Approximate values: calculated results with some random noise added.

At the approximate hybrid DFT (HSE06) level, the binding energy of the complex (neutral defects, energy cost of separating the pair) for a germanium–silicon defect pair (Ge_{Al}–Si_{Al}) in 2H-AlN is about 2.87 eV.
For the binding energy of the complex (neutral defects, energy cost of separating the pair) of a zirconium–vacancy defect pair (Zr_{In}–V_{O}) in c-In2O3, approximate hybrid DFT (HSE06) yields about -0.24 eV.
We consider a silicon–silicon defect pair (Si_{Ga}–Si_{Ga}) in beta-Ga2O3, for which the approximate hybrid DFT (HSE06) binding energy of the complex (neutral defects, energy cost of separating the pair) is 0.2 eV.
Note that the approximate hybrid DFT (HSE06) binding energy of the complex (neutral defects, energy cost of separating the pair) for a carbon–vacancy defect pair (C_{O}–V_{O}) in alpha-Al2O3 is 1.4 eV.
This section concerns a sulfur–sodium defect pair (S_{O}–Na_{i}) in alpha-quartz SiO2, whose binding energy of the complex (neutral defects, energy cost of separating the pair) in approximate hybrid DFT (HSE06) is 0.7 eV.
Based on approximate hybrid DFT (HSE06), the binding energy of the complex (neutral defects, energy cost of separating the pair) for a tin–tin defect pair (Sn_{In}–Sn_{In}) in CuAu-type InGaAs2 (chemically ordered alloy) (remark: Sn_In–Sn_In(+2) can rearrange into a lower defect) is estimated at about -0.46 eV.
For a system consisting of a vacancy–hydrogen defect pair (V_{C}–H_{i}) in cubic C (Fd-3m), the approximate hybrid DFT (HSE06) binding energy of the complex (neutral defects, energy cost of separating the pair) is 5.62 eV.
Estimated binding energy of the complex (neutral defects, energy cost of separating the pair) for a magnesium–titanium defect pair (Mg_{Hf}–Ti_{Hf}) in ferroelectric orthorhombic HfO2 (remark: the host may rearrange around Mg_Hf–Ti_Hf(0); the host may rearrange around Mg_Hf(0)) (approximate hybrid DFT (HSE06)): about 1.32 eV.
As for an oxygen–oxygen defect pair (O_{i}–O_{i}) in alpha-quartz SiO2 (P3_221), the binding energy of the complex (neutral defects, energy cost of separating the pair) with approximate hybrid DFT (HSE06) comes out at about 1.96 eV.
At the approximate hybrid DFT (HSE06) level, the binding energy of the complex (neutral defects, energy cost of separating the pair) for a nitrogen–tantalum defect pair (N_{O}–Ta_{Hf}) in o-HfO2 (Pca2_1) is about 3.6 eV.
Note that the approximate hybrid DFT (HSE06) binding energy of the complex (neutral defects, energy cost of separating the pair) for Sc on Hf's site next to Sc on Hf's site in HfZrO4 (Pc, an ordered alloy) is about 1.0 eV.
With approximate hybrid DFT (HSE06), the binding energy of the complex (neutral defects, energy cost of separating the pair) for a vacancy of Sc next to interstitial H in cubic Sc2O3 (Ia-3) is 4.55 eV.
The short answer is that the approximate hybrid DFT (HSE06) binding energy of the complex (neutral defects, energy cost of separating the pair) for a magnesium–titanium defect pair (Mg_{Si}–Ti_{Si}) in beta-Si3N4 is about -0.14 eV.
